Approximate values from a learned model (not calculations).

crystal	theory	remark	work of separation [J/m²]
bilayer ZrSeTe	ML-r2SCAN+rVV10	this method failed a lab check	0.30
2L-Ni2CSe2	ML-r2SCAN+rVV10	this method failed a lab check	0.37